Surrogate-model predictions

estimated r²SCAN+rVV10 predicts that P4/mmm TiAlN₂(001) [rock salt (100)] grown on Pm3̄m Ti₃AlC(111) has a work of separation of 3 J/m².